Machine-learning estimates

[ML-r2SCAN+rVV10] Bi31O48Ru (3-1-21) surface in R3: ionization potential = 3.84 eV
[ML-PBEsol] MnSn in P-42m, neutral vacant manganese site, Mn-rich limit: energy of formation = 0.46 eV
[ML-r2SCAN+rVV10 with HSE06 band edges] P6/mmm YSi2(11-20) on Fd-3m La2Zr2O7(110) (remark: this method failed a lab check): barrier height Φ_Bn = 1.42 eV
[ML-r2SCAN] Ga2Pt (100) surface in Cmmm: surface formation energy = 1.04 J m⁻²
[ML-r2SCAN+rVV10] OSeTl4 (10-14) surface in P6_3/mmc: surface formation energy = 0.30 J m⁻²
[ML-r2SCAN] Fe in Im-3m, dilute Zr solute: solution energy relative to the elemental solute = 0.72 eV
[ML-r2SCAN] CuPd2Pt (110) surface in P4/mmm: vacuum work function = 5.07 eV
[ML-HSE06] Cu2ZnCaTe4 in Pmn21: predicted band gap E_g = 0.00 eV
[ML-r2SCAN] AlB3Fe3N2Ta6 in P2/m: enthalpy of formation = -0.75 eV per atom
[ML-r2SCAN] Au2Bi2Ga (001) surface in P2/m: vacuum work function = 4.15 eV
[ML-r2SCAN] Ca2F8Rh in C2/m: hole effective mass = 15.3 m0
[ML-r2SCAN+rVV10] Be3Al2Sn2Se5S in P212121: rigidity modulus = 33.7 GPa
[ML-PBEsol] Nb8Al35Pd4Au7 in Cmme: ρ(300 K) = 32.6 μΩ·cm
[ML-r2SCAN] MgNZr3 in Pm-3m: α_V/3 at 300 K = 6.5 ×10⁻⁶ K⁻¹
[ML-RPBE] NiTi (111) surface in Pmma: E_ad of H using RPBE = -0.69 eV
[ML-r2SCAN+rVV10 with HSE06 band edges] copper(100)/ML tin disulfide contact (remark: this method failed a lab check): barrier height Φ_Bn = 0.47 eV